Estimates for ideal, clean interfaces

When P63/mmc Ti2AlC(0001) on P-31c Ti6O(10-10) is calculated with ML-predicted r2SCAN+rVV10, the work of separation is 3.72 J m⁻².